Estimates, from a fitted model

# ML-estimated band gap [electron volts]; ML-estimated hardness [HV]; ML-estimated static dielectric constant
CoSc₃O₆: 2.9 1345 14
Ba₁.₉Sr₀.₁CdOsO₆: 0.8 755 19
AsOsSe: 1.0 950 22
Hg₀.₉Sr₀.₁Se (Fm3̄m): 1.0 67 31
Na₀.₈Li₀.₂Hf₂N₃: 2.7 1376 31
LiSbSe₂O₈: 4.1 322 10
NiMg₂GdH₇: 1.6 430 17
PtSe₀.₅₇S₀.₄₃: 0.9 357 14
SmKGeS₄: 3.1 227 11
Fe4Bi5P3O21: 2.3 532 20
Ba₂Bi₀.₀₉As₁.₉₁Se₅: 1.4 134 21
MgRb₂Ge₃Se₈: 2.1 179 9
Cu₃Sb₀.₄₉Sn₀.₅₁S₄: 0.9 249 12
AlKSiSe₄: 3.3 198 7.8
CuAs₁₅: 0.8 342 21
CdSn₀.₅Ge₀.₅Sb₂: 0.16 273 18
K2Hg2S3: 2.6 76 11
Cs₀.₉K₀.₁HgSbSe₃ (Cmcm): 1.7 80 18
SrSe0.6S0.4: 3.9 212 10
Ba₂Sb₂S₃O₂: 2.4 187 24
SnBr: 1.5 62 26
RbPTlS₃: 2.7 78 12
CuV₃LiO₉: 1.9 613 12
LaZn₀.₈₅Mg₀.₁₅AsO: 1.5 537 23
Al₆H₆: 2.1 296 13
Os₂Mn₂O₇: 0.62 985 23
Rb₃.₉₂K₀.₀₈P₃Pd₃S₁₂: 1.9 124 7.3
K₀.₀₃Rb₀.₉₇TbSe₂: 3.0 166 11
FeAl₂Se₄: 1.9 296 9
GaBi₀.₀₄P₀.₉₆ (F4̄3m): 2.1 868 12
Cu₁.₈₅Zn₀.₆₂₇Ba₀.₀₃₃Cd₀.₄₄SnS₄.₁: 1.4 287 11
Li4Sn0.05Ge0.95S4: 3.5 241 7.8